Compound & Symmetry & Case & Theory & Remark & Result \\
\hline
RbTiCdAs2 & Cmmm & (110) surface, from the bulk band edges & ML-r2SCAN+rVV10 & - & E$_{vac}$ − E$_{VBM}$ 2.9 eV \\
orthorhombic Bi2CuSnSe5 & Cmc2_1 & - & ML-r2SCAN+rVV10 & - & E$_f$ -0.3 eV per atom \\
NaScAs$_2$O$_7$ & No. 5 & - & ML-r²SCAN & - & predicted bandgap energy 4.6 eV \\
amorphous zinc titanium phosphorus silicon oxide (Zn$_{0.38}$Ti$_{0.26}$P$_{0.24}$Si$_{0.12}$O$_{1.74}$) & - & - & ML-r2SCAN+rVV10 & a learned potential made the glass & formation energy per atom (E$_{form}$) -2.6 eV per atom \\
crystalline W$_3$YC$_4$ on an a-HfO$_2$ substrate & - & - & ML-r²SCAN & a learned potential made the glass & unrelaxed work of separation 2.2 J m-2 \\
ScSnSe$_3$ & No. 148 & - & ML-r2SCAN and r2SCAN+rVV10 & - & ε$_∞$ 10 \\
Ti$_4$RhPt$_3$ & No. 6 & - & ML-r²SCAN & - & free-carrier plasma frequency 2.7 eV \\
amorphous GaYLaON (34.1 at.% Ga, 5.2 at.% Y, 3.9 at.% La, 40.9 at.% O and 15.9 at.% N) & - & - & ML-r²SCAN & a learned potential made the glass & formation energy per atom (ΔE$_f$) -2.1 eV per atom \\
K$_2$RuOTaPu$_5$ & No. 62 & potassium vacancy hopping, ion charge: 1, path: the easiest & ML-r2SCAN+rVV10 on a learned potential's paths & - & migration energy barrier 0.5 eV \\
Y$_2$HfCdTe$_6$ & No. 12 & - & ML-r2SCAN+rVV10 & without LO-TO splitting & ω$_{max}$(Γ) 186 cm^-1 \\
Ti$_3$Cd on an a-Al$_2$O$_3$ substrate, interfacial oxygen 2 nm⁻² & - & - & ML-r²SCAN & a learned potential made the glass & unrelaxed work of separation 2.6 J m-2 \\
CuFe$_2$GeC$_2$O$_4$F$_{12}$ & No. 15 & - & ML-HSE & - & predicted bandgap energy 4.4 eV \\
LiCl(100) grown on SiC(100) [F$\bar{4}$3m] & - & - & ML-r2SCAN+rVV10 & this method failed a lab check & work of interfacial separation 0.8 J m-2 \\
amorphous Zr58Hf28Ba14 oxynitride with 30% N & - & - & ML-r²SCAN & a learned potential made the glass & ε(0) 23 \\
Mn$_2$Rh$_9$Pd & No. 123 & - & ML-r²SCAN & - & shear modulus of elasticity 117 GPa \\
ScCu$_4$Ga$_2$ & No. 166 & - & ML-r²SCAN & - & free-carrier plasma frequency 5.6 eV \\
Te(10$\bar{1}$0)/ZrOS(100) heterojunction & - & - & ML-r2SCAN+rVV10 with HSE06 band edges & - & valence band discontinuity ΔE$_v$ (positive if higher in Te) 1.6 eV \\
RaBiO$_2$(NO$_3$) & No. 8 & - & ML-HSE & - & ε$_∞$ 3.3 \\
V(PO$_4$)F & No. 2 & - & ML-r2SCAN+U & - & bulk modulus B$_0$ 63 GPa \\
SnSe(010) [Cmcm]/InP(110) heterojunction & - & - & ML-r2SCAN+rVV10 with HSE06 band edges & - & valence band discontinuity ΔE$_v$ (positive if higher in SnSe) 0.7 eV \\
SrTeO$_4$ & No. 60 & scandium-on-strontium substitution (Sc$_{\mathrm{Sr}}$), at the chemical potential limit most favorable to the defect & ML-r2SCAN with HSE06 band edges & further charges may be stable & E$_{form}$ (E$_F$ at midgap) 1.2 eV \\
Au/AlP(001) interface & - & - & ML-r²SCAN & - & specific interfacial energy 0.5 J m-2 \\
BVO4 & Cmcm & V on B's site & ML-r2SCAN with HSE06 band edges & further charges may be stable & ε(0/-) − E$_v$ 3.5 eV \\
Mg$_4$MnBSbO$_{10}$ & No. 78 & - & ML-r2SCAN+U and HSE06 & - & ε$_∞$ 3.7 \\
amorphous HfTaSiON (19.2 at.% Hf, 9.8 at.% Ta, 7.2 at.% Si, 37 at.% O and 26.8 at.% N) & - & - & ML-r2SCAN+rVV10 & a learned potential made the glass & formation energy per atom (E$_{form}$) -2.5 eV per atom \\
Ir$_2$Ru & No. 62 & - & ML-r²SCAN & - & electrical resistivity at 300 K 9 micro-ohm cm \\
Al$_5$Mo$_2$O$_{10}$ & No. 9 & - & ML-HSE & - & predicted bandgap energy 2.4 eV \\
Ti$_4$NbV$_3$ & No. 229 & - & ML-r²SCAN & - & bulk modulus B$_0$ 114 GPa \\
Co3Rh on amorphous Al2O3 & - & - & ML-r²SCAN & a learned potential made the glass; this method failed a lab check & Φ$_m$,eff 4.6 eV \\
double-layer TaReCl$_4$ & - & - & ML-r2SCAN+rVV10 & this method failed a lab check & interlayer separation energy 0.23 J m-2 \\
amorphous silicon lanthanum germanium hafnium oxide (Si$_{0.38}$La$_{0.26}$Ge$_{0.2}$Hf$_{0.16}$O$_{1.87}$) & - & - & ML-r²SCAN & a learned potential made the glass & ε(0) 11 \\
amorphous As59Te31Se10 & - & - & ML-r2SCAN with HSE06's shift & a learned potential made the glass; this method failed a lab check & predicted Tauc band gap 0.8 eV \\